Estimates for ideal, clean interfaces

crystal	functional	remark	work of separation [J/m²]
potassium selenide (110) [Fm-3m] covered by Cu2HgGeS4(110) [I-42m]	ML-r2SCAN+rVV10	-	0.75
molybdenum(110)/VSi-terminated trivanadium silicide (001) (A15 type)	ML-r2SCAN+rVV10	this method has passed no lab check, and failed one on pairs that react	5.11
Pnma GeSe(100) on R-3m NaLuS2(0001)	ML-r2SCAN+rVV10	-	0.35
PtCoO2(0001) [R-3m] covered by LaGa2(0001) [P6/mmm]	ML-r2SCAN+rVV10	-	5.08
Im-3m Fe(100) on R-3 Pd20Te7(11-20)	ML-r2SCAN+rVV10	-	2.95
Fd-3m YRh2(111) on Pm-3m LaZn(100)	ML-r2SCAN+rVV10	-	3.29
potassium(110)/hafnium monosilicide (111) (FeB type)	ML-r2SCAN+rVV10	this method has passed no lab check, and failed one on pairs that react	0.89
tungsten trioxide (001) [P4/nmm] covered by calcium iodide (0001) [P-3m1]	ML-r2SCAN+rVV10	-	0.17
titanium digermanide (001) [Fddd] covered by Ti3AlC(100) [Pm-3m]	ML-r2SCAN+rVV10	-	3.38
HfIr3(111) [Pm-3m] covered by beryllium(0001) [P63/mmc]	ML-r2SCAN+rVV10	-	4.68
ZrIr3(100) [Pm-3m] covered by tungsten diboride (0001) [P63/mmc]	ML-r2SCAN+rVV10	-	6.31
yttrium disilicide (11-20) [P6/mmm] covered by triiron aluminide (111) [Fm-3m]	ML-r2SCAN+rVV10	-	3.45
trinickel boride (001) [Pnma] covered by TaNi3(001) [Pmmn]	ML-r2SCAN+rVV10	-	4.88
Ti3Ge(110) [I-4] covered by Pd16S7(110) [I-43m]	ML-r2SCAN+rVV10	-	3.74
Pm-3m PrMg(110) on P6/mmm AlB2(0001)	ML-r2SCAN+rVV10	-	3.21
lanthanum aluminate (110) [Pm-3m] covered by Cr3C(011) [Pnma]	ML-r2SCAN+rVV10	this method failed a lab check: work of separation	2.6